Machine-learning estimates for known or invented materials (not first-principles results).

When the (10-17) Ce3SeS5 surface (space group P31m) is calculated with ML-r²SCAN+rVV10, the surface energy is 0.63 J/m2. When the (101) Cs4AgAu3In4As16 surface (space group Cmmm) is calculated with ML-r2SCAN, the surface energy is 0.31 J/m2. When the (100) surface of Ba3Ti2O6(O2) (space group C2/m) is calculated with ML-r²SCAN+U+rVV10, the surface energy is 0.65 J/m2. When the (01-1) La8LuSc7SbAsSe12O8Br2 surface (space group P1) is calculated with ML-r2SCAN, the surface energy is 0.74 J/m2.